Estimated by a model fitted to DFT

* Bi2Ir2O7 (100) on an AuZn (100) substrate: ML-predicted r2SCAN+rVV10 work of separation 2.7 J/m²
* LiAlGe (110) on a NaRhO2 (10-14) substrate: ML-predicted r2SCAN+rVV10 work of separation 2.05 J/m²
* NaLuS2 (10-14) on a LiH (100) substrate: ML-predicted r2SCAN+rVV10 work of separation 0.42 J/m²
* R3m MoS2(0001) on Pna21 BeSiN2(100): ML-predicted r2SCAN+rVV10 work of separation 0.44 J/m²
* Im-3m Fe(110) on P21/c TaON(11-1): ML-predicted r2SCAN+rVV10 (remark: this method failed a lab check: work of separation) work of separation 2.39 J/m²
* TaNi2 (110) on a CuS (0001) substrate: ML-predicted r2SCAN+rVV10 work of separation 2.81 J/m²
* Ce (001) coating on MoB (110): ML-predicted r2SCAN+rVV10 (remark: this method has passed no lab check, and failed one on pairs that react) work of separation 3.29 J/m²
* P4/mmm CoPt(001) on Pn-3m SiC2N4(100): ML-predicted r2SCAN+rVV10 (remark: this method failed a lab check: work of separation) work of separation 1.05 J/m²
* Ti3O (10-11) on a Cd (0001) substrate: ML-predicted r2SCAN+rVV10 work of separation 2.62 J/m²
* Pm-3m ScRh3(100) on P63/m Ti3Se4(10-10): ML-predicted r2SCAN+rVV10 work of separation 2.56 J/m²
* GaBO3 (10-14) on a RbCl (100) substrate: ML-predicted r2SCAN+rVV10 work of separation 0.42 J/m²
* NbGe2 (10-10) on a hexagonal CdSe (11-20) substrate: ML-predicted r2SCAN+rVV10 (remark: this method failed a lab check: work of separation) work of separation 1.2 J/m²